Surrogate-model predictions

When In on Hf's site next to Te on O's site in polar orthorhombic HfO2 is calculated with ML-estimated HSE06, the energy lowering upon pairing, In_Hf(+1) + Te_O(+6) → In_Hf–Te_O(+7) is 1.89 eV.